Approximate values from a learned model for known or invented materials (not simulated directly).

Calculations on a strontium dopant on an aluminum site in calcium aluminum oxide (CaAl2O4) [P21/m] with ML-HSE06 (remark: further charges may be stable) yield a transition level above valence band (0/-1) of 1.00 eV.
Calculations on a selenium-on-aluminum antisite defect in aluminum selenide (Al2Se3) [I41/amd] with ML-r²SCAN with HSE06 band edges (remark: further charges may be stable) yield a transition level above valence band (0/-1) of 0.90 eV.
Calculations on a silicon dopant on an aluminum site in ZnAlSbTe [R3m] with ML-r²SCAN+rVV10 with HSE06 band edges (remark: further charges may be stable) yield a transition level above valence band (0/-1) of 1.67 eV.
With ML-r²SCAN with HSE06 band edges, we obtain for N on S's site in BiRhS [P213] (remark: further charges may be stable) a transition level above valence band (0/-1) of 0.50 eV.
With ML-r²SCAN with HSE06 band edges, we obtain for a lithium dopant on a hafnium site in BaPbHf2(BO3)4 [R-3c] (remark: further charges may be stable) a transition level above valence band (0/-1) of 0.97 eV.
Calculations on a germanium monovacancy in SrMgGe2O6 [C2/c] with ML-r²SCAN with HSE06 band edges (remark: further charges may be stable) yield a transition level above valence band (0/-1) of 2.59 eV.
With ML-r²SCAN with HSE06 band edges, we obtain for P on Se's site in BiRuSe [P21/c] (remark: further charges may be stable) a transition level above valence band (0/-1) of 0.11 eV.
Calculations on a magnesium dopant on a lanthanum site in calcium lanthanum niobium oxide (Ca2LaNbO6) [Pc] with ML-r²SCAN with HSE06 band edges (remark: further charges may be stable) yield a transition level above valence band (0/-1) of 1.09 eV.
With ML-HSE06, we obtain for an iridium dopant on a phosphorus site in strontium cerium thorium phosphide (Sr3CeTh2P6) [C2/m] (remark: further charges may be stable) a transition level above valence band (0/-1) of 0.69 eV.
With ML-r²SCAN with HSE06 band edges, we obtain for an aluminum dopant on a hafnium site in hafnium zirconium oxide (HfZr3O8) [I-42m] (remark: further charges may be stable) a transition level above valence band (0/-1) of 1.12 eV.
Calculations on Si on As's site in Sr3Ga2As2S2 [R-3m] with ML-r²SCAN+rVV10 with HSE06 band edges (remark: further charges may be stable) yield a transition level above valence band (0/-1) of 0.11 eV.
Calculations on a lithium dopant on a zinc site in calcium zinc oxide (Ca2ZnO3) [Cmc21] with ML-r²SCAN with HSE06 band edges (remark: further charges may be stable) yield a transition level above valence band (0/-1) of 1.24 eV.
With ML-DD-RSH-CAM, we obtain for Na vacancy in NaGeBO4 [I-4] (remark: further charges may be stable) a transition level above valence band (0/-1) of 2.89 eV.
Calculations on a tellurium monovacancy in Mg4Zn4TeS7 [P212121] with ML-HSE06 (remark: further charges may be stable) yield a transition level above valence band (0/-1) of 3.00 eV.
With ML-r²SCAN+rVV10 with HSE06 band edges, we obtain for As on S's site in Nb2PS10 [P21212] (remark: further charges may be stable) a transition level above valence band (0/-1) of 1.16 eV.
Calculations on a sodium monovacancy in K3Na3Sn4Br2F12 [P4/nmm] with ML-r²SCAN with HSE06 band edges (remark: further charges may be stable) yield a transition level above valence band (0/-1) of 0.88 eV.